Surrogate-model predictions for materials that may not exist:

YLF(112) (scheelite type) covered by rhodium(001) / ML-r²SCAN+rVV10 with HSE06 band edges / φ_Bn 4.52 eV
lanthanum scandate (100) (orthorhombic perovskite type) covered by cobalt(0001) / ML-r²SCAN+rVV10 with HSE06 band edges / φ_Bn 2.24 eV
K(110) on BaF2(110) (fluorite structure) / ML-r²SCAN+rVV10 with HSE06 band edges / φ_Bn 1.59 eV
Pt(001) on TiO2(001) (brookite structure) / ML-r²SCAN+rVV10 with HSE06 band edges / φ_Bn 1.12 eV